Formula; Space group; Method; Cohesive energy including spin-orbit coupling [eV atom⁻¹]
Mg12Ir3PdRh2; P4/mmm; ML-r²SCAN; 3.4
AgRhPd6; Pa-3; ML-r²SCAN; 4.1
Hf3TaPt4; P4/mmm; ML-r²SCAN; 6.8
RuGa2Pt6; C2/m; ML-r²SCAN; 5.0
Pd4CuSb; Cmmm; ML-r²SCAN; 4.1
Zr2Sn5; Cccm; ML-r²SCAN; 4.1
Mn2TaSe4; P-1; ML-r²SCAN; 4.2
CaMg2ZrO6; R3; ML-r²SCAN; 5.7
Sr2MgNi4GeAu2; R3m; ML-r²SCAN; 3.8
CaPd9In2; P4/mmm; ML-r²SCAN; 4.1
Ca2SbGa; P4/mmm; ML-r²SCAN; 3.1
SrCu2Sn2; C2/m; ML-r²SCAN; 3.5
Y2Au6P; R-3m; ML-r²SCAN; 4.4
Ba6IrPdSr2; R3; ML-r²SCAN; 2.9
HfNbBaAg; Pmmm; ML-r²SCAN; 4.1
ordered Cs0.5K1.5ZnSn; Pm; ML-r²SCAN; 1.8
Nb10Al6B; P-3m1; ML-r²SCAN; 5.8
Tl2CdI2Cl2; Ama2; ML-r²SCAN+rVV10; 2.3
Sc2SnGe2; P4/mbm; ML-r²SCAN; 4.3
La8AsSe4S3; R-3m; ML-r²SCAN+rVV10; 5.8
ClNi2Bi; P4/mmm; ML-r²SCAN; 3.2
Hf6Pb2P; P-62m; ML-r²SCAN; 5.3
SrMgAu2Ga; I-4m2; ML-r²SCAN; 3.3
Lu2Ni9Al; Cmmm; ML-r²SCAN; 4.8
Sr6Pt2Si; C2/m; ML-r²SCAN+rVV10; 3.6
K2TcBr2Cl4; C2/m; ML-r²SCAN+rVV10; 3.4
Rb2NaTl2F12; R-3m; ML-r²SCAN; 3.0
VNiSi; P21/m; ML-r²SCAN; 5.2
Co2MgAg; Cm; ML-r²SCAN; 3.4
Ca2Si3Bi2As3Pd4Au3; P-3m1; ML-r²SCAN; 3.8
La3Mn4AlB13; P-62m; ML-r²SCAN; 5.7
ordered Cr3AsSe1.5S0.5; C2/m; ML-r²SCAN+rVV10; 4.0